Output of a DFT surrogate for materials that may not exist (not first-principles results)

When Nb4Ag3AuSe4 in Fdd2 is calculated with ML-HSE06, the estimated E_gap is 0.00 eV. When barium selenide(10-10) in P63/mmc is calculated with ML-r²SCAN+rVV10, the surface energy σ is 0.59 J/m^2.